According to ML-r2SCAN+rVV10 with HSE06 band edges, C<sub>Cl</sub> in Sc<sub>2</sub>CCl<sub>2</sub> [No. 164] (in the growth environment that most promotes this defect) (remark: further charges may be stable) has an E<sub>form</sub> (E<sub>F</sub> at midgap) of 2.54 eV. At the ML model of the study of a defect (r2SCAN+rVV10, against HSE06's band edges) level, N<sub>O</sub> in ZnTiO<sub>3</sub> [No. 148] (remark: further charges may be stable) shows a defect formation energy at mid-gap under the most favorable growth conditions of 2.14 eV. According to an ML model of the study of a defect (r2SCAN, against HSE06's band edges), B<sub>i</sub> in ZnBeTe<sub>2</sub> [No. 33] (remark: further charges may be stable) has a defect formation energy at mid-gap under the most favorable growth conditions of 3.71 eV. At the ML-r2SCAN with HSE06 band edges level, V<sub>O</sub> in C<sub>21</sub>H<sub>16</sub>O [No. 2] (in the growth environment that most promotes this defect) (remark: further charges may be stable) shows an E<sub>form</sub> (E<sub>F</sub> at midgap) of 1.59 eV. According to ML-r2SCAN with HSE06 band edges, Mg<sub>Ga</sub> in ordered In<sub>0.75</sub>Ga<sub>0.25</sub>P [No. 215] (in the growth environment that most promotes this defect) (remark: further charges may be stable) has an E<sub>form</sub> (E<sub>F</sub> at midgap) of 0.26 eV. At the ML-r2SCAN with HSE06 band edges level, La<sub>Sr</sub> in Sr<sub>2</sub>In<sub>2</sub>O<sub>5</sub> [No. 12] (in the growth environment that most promotes this defect) (remark: further charges may be stable) shows an E<sub>form</sub> (E<sub>F</sub> at midgap) of -0.85 eV. At the ML-r2SCAN with HSE06 band edges level, S<sub>F</sub> in HgF<sub>2</sub> [No. 136] (in the growth environment that most promotes this defect) (remark: further charges may be stable) shows an E<sub>form</sub> (E<sub>F</sub> at midgap) of 2.92 eV. At the ML-r2SCAN with HSE06 band edges level, V<sub>Sn</sub> in BaZn<sub>7</sub>Sn<sub>7</sub>As<sub>9</sub>P<sub>7</sub> [No. 9] (in the growth environment that most promotes this defect) (remark: further charges may be stable) shows an E<sub>form</sub> (E<sub>F</sub> at midgap) of 1.65 eV.